YNiBi(100) (F-43m)/PdS2(001) (Pbca) interface by ML-r2SCAN+rVV10 with HSE06 band edges -> valence offset (film less substrate) 0.64 eV
Lu2O3(110) (Ia-3)/SrZrO3(110) (Pm-3m) interface by ML-r2SCAN+rVV10 with HSE06 band edges -> valence offset (film less substrate) 0.07 eV
AlWO4(20-1) (C2/m)/HfSe2(0001) (P-3m1) interface by ML-r2SCAN+rVV10 with HSE06 band edges -> valence offset (film less substrate) -1.71 eV
WSe2(0001) (P6_3/mmc)/B(11-20) (R-3m) interface by ML-r2SCAN+rVV10 with HSE06 band edges -> valence offset (film less substrate) -1.06 eV
F-43m ZnS(110) on P-3m1 La2O3(0001) by ML-r2SCAN+rVV10 with HSE06 band edges -> valence offset (film less substrate) 1.01 eV
BaSnO3(110) (Pm-3m)/Si(100) (Fd-3m) interface, fit 4 by ML-r2SCAN+rVV10 with HSE06 band edges -> valence offset (film less substrate) -2.76 eV
I41/a SrMoO4(001) on C2/c Nb2O5(111) by ML-r2SCAN+rVV10 with HSE06 band edges -> valence offset (film less substrate) -0.68 eV
AgCuS(010) (Cmcm)/SrO(100) (Fm-3m) interface by ML-r2SCAN+rVV10 with HSE06 band edges -> valence offset (film less substrate) -0.20 eV
AlGaAs2(001) (P-4m2) [zincblende (100)]/AgCoO2(0001) (P6_3/mmc) interface by ML-r2SCAN+rVV10 with HSE06 band edges -> valence offset (film less substrate) 0.69 eV
Ge(111) (Fd-3m)/Bi2Al4O9(010) (Pbam) interface by ML-r2SCAN+rVV10 with HSE06 band edges -> valence offset (film less substrate) 2.91 eV
MnTe(0001) (P6_3/mmc)/GaAs(111)A (F-43m) interface, fit 2 by ML-r2SCAN+rVV10 with HSE06 band edges -> valence offset (film less substrate) 0.39 eV
SrMg2Sb2(10-11) (P-3m1)/TiO2(112) (I4_1/amd) interface by ML-r2SCAN+rVV10 with HSE06 band edges -> valence offset (film less substrate) 3.57 eV